Estimated by a model fitted to DFT

When N migration by the vacancy mechanism in SiC (F-43m) (3C, on Si's site, paired with a vacancy of Si, charge +2) is calculated with ML-HSE06, the migration enthalpy is 7.1 eV.